Surrogate-model predictions

A lithium–lanthanum defect pair (Li_Ga–La_Ga) in wurtzite gallium(III) nitride was studied in estimated HSE06 (remark: shallow levels aren't counted), where its transition level below conduction band (-1/-2) equals 1.68 eV.
A lithium–aluminum defect pair (Li_Zr–Al_Zr) in baddeleyite (zirconium dioxide) was studied in ML-predicted HSE06 (remark: shallow levels aren't counted), where its transition level below conduction band (0/-1) equals 4.01 eV.
Interstitial F next to interstitial N in beta-Ga2O3 [C2/m] was studied in ML-predicted HSE06 (remark: shallow levels aren't counted), where its transition level below conduction band (0/-1) equals 1.12 eV.
Within estimated HSE06, a hydrogen–chromium defect pair (H_i–Cr_i) in α-quartz silicon dioxide (remark: shallow levels aren't counted) is found to have a transition level below conduction band (+2/+1) of 5.65 eV.
Within ML-HSE06, a copper–zirconium defect pair (Cu_i–Zr_Al) in alpha-aluminum oxide [R-3c, No. 167] (remark: shallow levels aren't counted) is found to have a transition level below conduction band (-1/-2) of 0.36 eV.
Within ML-estimated HSE06, a vacancy–silver defect pair (V_Al–Ag_Al) in wurtzite aluminum nitride (remark: shallow levels aren't counted) is found to have a transition level below conduction band (-4/-5) of 1.88 eV.
An indium–boron defect pair (In_Hf–B_Hf) in baddeleyite-type hafnia was studied in ML-estimated HSE06 (remark: shallow levels aren't counted), where its transition level below conduction band (-2/-3) equals 0.25 eV.
Ta on Ga's site next to a vacancy of Zn in InGaZnO4 [P2/m] (an ordered alloy) was studied in surrogate HSE06 (remark: shallow levels aren't counted), where its transition level below conduction band (+1/0) equals 2.38 eV.
A cobalt–carbon defect pair (Co_i–C_i) in zinc telluride (ZnTe) [F-43m, No. 216] was studied in surrogate HSE06 (remark: shallow levels aren't counted), where its transition level below conduction band (0/-1) equals 1.11 eV.
Within surrogate HSE06, a selenium–beryllium defect pair (Se_S–Be_Mo) in molybdenite (molybdenum disulphide) [P63/mmc, No. 194] (remark: shallow levels aren't counted) is found to have a transition level below conduction band (-1/-2) of 0.83 eV.
A selenium–antimony defect pair (Se_As–Sb_Ga) in zinc-blende gallium(III) arsenide [F-43m, No. 216] was studied in estimated HSE06 (remark: shallow levels aren't counted), where its transition level below conduction band (+3/+1) equals 0.54 eV.
Within ML-estimated HSE06, a strontium–fluorine defect pair (Sr_Sc–F_O) in C-type scandia (remark: shallow levels aren't counted) is found to have a transition level below conduction band (+2/+1) of 5.34 eV.
An oxygen–nickel defect pair (O_i–Ni_i) in A-lanthana was studied in surrogate HSE06 (remark: shallow levels aren't counted), where its transition level below conduction band (0/-1) equals 2.71 eV.